Predictions of a model fitted to DFT (not first-principles results).

ML-r2SCAN+U run on Ba4Pt3O10 (No. 64) finished: estimated derivative of the smallest direct gap with respect to ln V = -0.70 eV
ML-r2SCAN meta-GGA run on Sr6SmGdGa2O12 (No. 15) (remark: 4f levels left out) finished: estimated derivative of the smallest direct gap with respect to ln V = -4.15 eV
ML-r2SCAN+rVV10 run on C12H22N2O3S (No. 7) finished: estimated derivative of the smallest direct gap with respect to ln V = 0.37 eV
ML-r2SCAN+U run on Zn3NiO4 (Cmmm) finished: estimated derivative of the smallest direct gap with respect to ln V = -5.23 eV
ML-r2SCAN+U run on BaCo2P2O8 (R-3) finished: estimated derivative of the smallest direct gap with respect to ln V = 0.54 eV
ML-r2SCAN+rVV10 run on C14H18F2N6O6 (P-1) finished: estimated derivative of the smallest direct gap with respect to ln V = 0.74 eV
ML-r2SCAN meta-GGA run on ScIn3S6 (No. 20) finished: estimated derivative of the smallest direct gap with respect to ln V = -2.39 eV
ML-r2SCAN+rVV10 run on Mg3Be2In10Se20 (No. 63) finished: estimated derivative of the smallest direct gap with respect to ln V = -2.53 eV
ML-r2SCAN+U run on Ba2Ac3Cr3Ti2O15 (No. 65) finished: estimated derivative of the smallest direct gap with respect to ln V = 2.18 eV
ML-r2SCAN+U run on MgMnO2 (No. 166) finished: estimated derivative of the smallest direct gap with respect to ln V = -4.87 eV
ML-r2SCAN meta-GGA run on Sr2TmTaO6 (No. 44) (remark: 4f levels left out) finished: estimated derivative of the smallest direct gap with respect to ln V = -1.83 eV
ML-r2SCAN+U run on NiReO4 (No. 13) finished: estimated derivative of the smallest direct gap with respect to ln V = 0.64 eV